In$_{4}$GeSb$_{2}$Te (110) in I$\bar{4}$2m, from the bulk band edges by ML-r2SCAN => ionization potential (IP) 4.84 eV
Ba$_{2}$Pd$_{3}$O$_{8}$ (110) in C2/m, from the bulk band edges by ML-r2SCAN => ionization potential (IP) 4.04 eV
LaYMo$_{2}$N$_{6}$ (110) in C2/c, from the bulk band edges by ML-HSE06 => ionization potential (IP) 6.09 eV
C$_{2}$H$_{3}$AgS$_{3}$ (001) in P2$_{1}$/c, from the bulk band edges by ML-HSE06 => ionization potential (IP) 5.82 eV
PbTi$_{2}$O$_{6}$ (010) in C2/m, from the bulk band edges by ML-r2SCAN => ionization potential (IP) 7.35 eV
Cu$_{2}$CdSiTeS$_{3}$ (210) in Pmn2$_{1}$, from the bulk band edges by ML-r2SCAN => ionization potential (IP) 5.15 eV
CaFe2O6 in P-31m, (10-11) surface, from the bulk band edges by ML-HSE06 => ionization potential (IP) 7.95 eV
Tm$_{2}$Te$_{3}$ (0001) in R$\bar{3}$m, from the bulk band edges by ML-r2SCAN+rVV10 (remark: 4f levels left out) => ionization potential (IP) 5.85 eV
BaCuSbOSe2 in P21/m, (110) surface, from the bulk band edges by ML-r2SCAN => ionization potential (IP) 4.42 eV
CuCd2AlSe4 in I-42m, (101) surface, from the bulk band edges by ML-r2SCAN+rVV10 => ionization potential (IP) 5.41 eV
K2Sr8Te9 in P2/m, (001) surface, from the bulk band edges by ML-r2SCAN+rVV10 => ionization potential (IP) 2.86 eV
Cu$_{2}$ZnO$_{2}$ (201) in P4$_{1}$2$_{1}$2, from the bulk band edges by ML-HSE06 => ionization potential (IP) 5.69 eV
Ba2Ge3O8 in P21, (102) surface, from the bulk band edges by ML-HSE06 => ionization potential (IP) 6.71 eV
HfMg6Ti2O12 in P42/mbc, (110) surface, from the bulk band edges by ML-r2SCAN+U => ionization potential (IP) 6.14 eV
CaZrSe$_{3}$ (001) in Pnma, from the bulk band edges by ML-HSE06 => ionization potential (IP) 5.70 eV
BaCuO$_{2}$ (10$\bar{1}$1) in P6$_{3}$/mmc, from the bulk band edges by ML-r2SCAN+U => ionization potential (IP) 3.19 eV
Sr$_{2}$ZnAsP (031) in Pmmn, from the bulk band edges by ML-HSE06 => ionization potential (IP) 3.32 eV
CuGeSiP$_{3}$ (31$\bar{1}$) in Cc, from the bulk band edges by ML-HSE06 => ionization potential (IP) 5.19 eV
ZnSnAs$_{2}$ (102) in I$\bar{4}$2d, from the bulk band edges by ML-HSE06 => ionization potential (IP) 5.15 eV
NaDyO$_{2}$ (010) in C2/c, from the bulk band edges by ML-HSE06 (remark: 4f levels left out) => ionization potential (IP) 5.40 eV
Cu$_{2}$Zn$_{2}$O$_{3}$ (111) in C2, from the bulk band edges by ML-HSE06 => ionization potential (IP) 5.63 eV
CdGeP$_{2}$ (101) in I$\bar{4}$2d, from the bulk band edges by ML-HSE06 => ionization potential (IP) 4.94 eV
AgIn$_{5}$Te$_{8}$ (001) in P$\bar{4}$2m, from the bulk band edges by ML-HSE06 => ionization potential (IP) 5.44 eV
C$_{18}$H$_{14}$N$_{4}$O$_{6}$Zn (011) in P$\bar{1}$, from the bulk band edges by ML-r2SCAN => ionization potential (IP) 6.18 eV